Properties predicted by machine learning (not calculations).

Formula & Functional & Remark & Schottky barrier height for electrons [eV] \\
\hline
CoSi$_2$(110)/BiOI monolayer junction & ML-r²SCAN+rVV10 with HSE06 band edges & this method failed a lab check & -0.26 \\
monolayer ZrS2 on Rh(110) & ML-r²SCAN+rVV10 with HSE06 band edges & this method failed a lab check & 0.65 \\